Estimates, from a fitted model

Columns: ML-estimated formation energy [eV/atom]; ML-estimated linear thermal expansion coefficient [10⁻⁶/K]; ML-estimated melting point [K]; ML-estimated hardness [HV]
Cs3Eu3ZnCl11 | -2.45 26 921 102
KBaS4 | -1.28 23 966 123
diphosphorus trisulfide | -0.25 26 576 54
BaFe13 | 0.06 10 1516 579
C2NbGe4 | 0.04 8.0 1266 813
SrBr2(H2O)2 | -1.55 27 641 84
CdLi | -0.28 35 794 57
SrNi6 | -0.09 13 1548 409
GdMn4Al8 | -0.34 13 1562 711
V4.8Fe0.2Si3 | -0.59 10 2141 1312
Cu0.4Tl1.6Te3 | -0.17 20 710 88
HoCr4Ir8 | -0.29 7.8 2067 767
HfGeSe4 (I41/amd, tetragonal) | -0.90 10 1304 301
Mn3N1.6575Fe0.2925 | -0.39 14 1566 926
Mg0.21Sr0.79O (P63mc, hexagonal) | -3.05 13 2206 607
LiCdCl3 | -1.64 28 705 56
CaKPO4 | -3.02 17 1596 355
Pd8Ge21 | -0.25 14 832 572
Li2Tl3PdF9 | -2.17 30 785 178
ZrBi2 | -0.46 13 1369 213
LiCa | -0.03 35 642 21.9
CaLiP | -1.19 16 1635 456
Ca0.535Sr0.535In1.94O4 | -2.35 12 2005 738
RbI0.8Cl0.2 | -1.81 42 913 10.1
Na3AlO5 | -1.93 23 1090 348
La2Ga | -0.47 11 1221 195
Al3Ge | -0.06 19 809 236
HfSc3I13 | -1.30 25 906 101
AsO4Rh | -1.19 6.5 1271 1100
YPbO3 | -2.52 10 1771 694
TiCdS3 | -1.14 13 1234 207
manganese tetrafluoride | -2.33 23 527 300